A fitted model's guesses for materials that may not exist:

LaF3 (space group Cmcm) was studied in ML-r2SCAN+rVV10, where its hole effective mass mh* equals 3.8 m0. N14H8O4 (space group I4132) was studied in ML-r2SCAN+rVV10, where its hole effective mass mh* equals 14.2 m0. LiMnGeO6 (space group C2) was studied in ML-r2SCAN meta-GGA, where its hole effective mass mh* equals 4.4 m0. Ca2TaMoO6 (space group C2/m) was studied in ML-r2SCAN+U, where its hole effective mass mh* equals 4.3 m0. Within ML-r2SCAN+U, NiCO3 (space group R-3c) is found to have a hole effective mass mh* of 2.87 m0. Within ML-r2SCAN+rVV10, MgInBiTe4 (space group I-4) is found to have a hole effective mass mh* of 0.83 m0. NbO(PO4) (space group P4_12_12) was studied in ML-r2SCAN meta-GGA, where its hole effective mass mh* equals 3.10 m0. HgGa2Cl8 (space group C2/m) was studied in ML-r2SCAN+rVV10, where its hole effective mass mh* equals 4.5 m0. Tl5HBr4 (space group I4/mmm) was studied in ML-r2SCAN+rVV10, where its hole effective mass mh* equals 0.42 m0. CsSrTaS4 (space group P2_1/m) was studied in ML-r2SCAN+rVV10, where its hole effective mass mh* equals 1.55 m0. ZrPt2O6 (space group I4/m) was studied in ML-r2SCAN meta-GGA, where its hole effective mass mh* equals 2.88 m0. Within ML-r2SCAN meta-GGA, Gd8Ti3SnS15O5 (space group Pnma) is found to have a hole effective mass mh* of 1.54 m0. Within ML-r2SCAN+U, SrCoO3 (space group P222_1) is found to have a hole effective mass mh* of 5.6 m0. Na2CaP4O12 (space group P4/nbm) was studied in ML-r2SCAN meta-GGA, where its hole effective mass mh* equals 3.11 m0. Within ML-r2SCAN+rVV10, NbBi4SeCl4O6 (space group P2_1/m) is found to have a hole effective mass mh* of 3.6 m0. Within ML-r2SCAN+rVV10, BaLaAgS3 (space group Cm) is found to have a hole effective mass mh* of 1.05 m0. Within ML-r2SCAN+rVV10, C9H11ScO2Se (space group P-1) is found to have a hole effective mass mh* of 5.8 m0. Co(CO3)F (space group C2/c) was studied in ML-r2SCAN+U, where its hole effective mass mh* equals 4.9 m0. Bi2BeTaVO9 (space group Cm) was studied in ML-r2SCAN+rVV10, where its hole effective mass mh* equals 1.98 m0. Cu2P2Se7 (space group C2/c) was studied in ML-r2SCAN meta-GGA, where its hole effective mass mh* equals 1.77 m0. C20H16V4O16Yb2 (space group P-1) was studied in ML-r2SCAN+rVV10, where its hole effective mass mh* equals 13.3 m0. Within ML-r2SCAN meta-GGA, SrMgPtO4 (space group Pnma) is found to have a hole effective mass mh* of 2.26 m0. Within ML-HSE06 with spin-orbit coupling where it matters, averaged at 300 K, over all directions, Ca2Al6Cd2Te13 (space group P1) is found to have a HSE06 mean hole effective mass mh* of 1.55 m0. Within ML-r2SCAN+rVV10, Rb3SiO3 (space group C2/m) is found to have a hole effective mass mh* of 1.95 m0. Within ML-r2SCAN+rVV10, CuSi2Br (space group P2_1/c) is found to have a hole effective mass mh* of 0.68 m0. BaCuN (space group Pnma) was studied in ML-r2SCAN meta-GGA, where its hole effective mass mh* equals 1.37 m0. Within ML-r2SCAN+rVV10, AcCdAsSe (space group I-4m2) is found to have a hole effective mass mh* of 0.48 m0. CaCdAsI (space group R-3m) was studied in ML-r2SCAN+rVV10, where its hole effective mass mh* equals 0.89 m0. Within ML-r2SCAN+rVV10, Cs2RbI3 (space group Immm) is found to have a hole effective mass mh* of 2.33 m0. BaSb2Te4 (space group Pnma) was studied in ML-r2SCAN+rVV10, where its hole effective mass mh* equals 0.67 m0. SrMo(PO4)2 (space group C2/m) was studied in ML-r2SCAN+U, where its hole effective mass mh* equals 6.8 m0. Within ML-r2SCAN+rVV10, Na3Tl4HgBBr4Cl8 (space group P1) is found to have a hole effective mass mh* of 2.51 m0.